Rough figures, taken from calculations and perturbed at random.

For Be on Ga's site next to a vacancy of Sb in zinc-blende GaSb (F-43m) (remark: the host may rearrange around Be_Ga–v_Sb(-2); v_Sb(-1) can rearrange into a lower defect; v_Sb can rearrange into a lower defect), approximate r²SCAN gives the binding energy (positive if they attract) (Be_Ga(-1) + v_Sb(-1) → Be_Ga–v_Sb(-2)) as -0.16 eV.
With exchange and correlation described by approximate r2SCAN with HSE06 band edges, the electron barrier for the Ta<sub>2</sub>B/InAlP<sub>2</sub>(001) contact (remark: this method failed its lab check) is about 1.08 eV.
In this work, the electron barrier from the first layer into the second for the Ga<sub>0.5625</sub>Al<sub>0.4375</sub>N/Ga<sub>0.25</sub>Al<sub>0.75</sub>N interface, (0001) orientation, at the in-plane lattice constant of AlN at the approximate HSE06+SOC level is 0.4 eV.
For substitutional Sb on Si site 1 of plane 2, with 4 Si nearest neighbors, in sample 4 of an amorphous Mo<sub>0.33</sub>Si<sub>0.67</sub> contact to Si, approximate r2SCAN (VASP, relaxed, cells: 2, spin orbit: False) gives the shift of the electron barrier as about -0.40 eV.
The upper bound on the migration barrier (in all three dimensions) that approximate r²SCAN assigns to Hf migration by the interstitial mechanism in TiO2 (P42/mnm, rutile, charge +4) (remark: In r2SCAN a form with the displaced host atom further from the guest, or the host further rearranged, lies up to 0.6 eV below the lowest compact form) is about 1.48 eV.
For substitutional B on Ge or Si sites at the Si<sub>0.5</sub>Ge<sub>0.5</sub>/Si(110) interface (1.19 × 10¹⁴ atoms per square centimeter) (remark: the alloy is an ordered stand-in), approximate r²SCAN gives the energy relative to the main interface site (in place of Si, in the second atomic layer of Si0.5Ge0.5) as about 0.01 eV.
For reference, the approximate HSE06 binding energy (positive if they attract) (Fermi level at the host's own trapped hole's level) for the (O<sub>i</sub> + Ti<sub>Ga</sub>) complex in monoclinic Ga<sub>2</sub>O<sub>3</sub> is about -0.34 eV.
Property: migration barrier (in all three dimensions); system: Na<sub>i</sub> diffusion in cuprite Cu<sub>2</sub>O (Pn-3m, q = +1); approximate HSE06 value: about 0.36 eV.
With exchange and correlation described by approximate HSE06, the transition level above valence band (+2/+1) for the (C<sub>i</sub> + As<sub>Si</sub>) complex in c-Si (remark: at or just beyond a band edge in HSE06) is 0.3 eV.
Modelling Y on Ti's site next to a vacancy of O in anatase TiO2 (I41/amd) (remark: Y_Ti–v_O(+1) is lower with its parts further apart) with approximate HSE06, one finds that the binding energy (positive if they attract) (between neutral defects) is 2.6 eV.
For the segregation energy per defect for a Σ9(221) grain boundary in Co with N at interstitial site 1, the approximate r2SCAN (VASP, cutoff ev: 450, mesh ang: 32) value is about -0.9 eV.
For Zn substituting for Ge at the interface between GaAs and the Ge(001) substrate (1.55 × 10¹⁴ atoms per square centimeter), approximate r²SCAN gives the segregation energy (from the interior of Ge) as about -0.59 eV.
Going by approximate PBE0, the transition level above valence band (0/-1) for the (Fe<sub>Ga</sub> + Al<sub>Ga</sub>) complex in monoclinic Ga<sub>2</sub>O<sub>3</sub> should be 4.40 eV.
With the approximate r2SCAN (VASP, relaxed, cells: 2) functional, the segregation energy from the bulk for the S dopant occupying Si site 4 in plane 2 of an amorphous Co<sub>0.50</sub>Si<sub>0.50</sub> contact to Si (1 Co and 4 Si nearest neighbors, sample 2) works out to -1.67 eV.
The approximate HSE06 prediction for the transition level below conduction band (+1/0) of La on Ca's site next to a vacancy of F in CaF2 (Fm-3m) is about 1.96 eV.
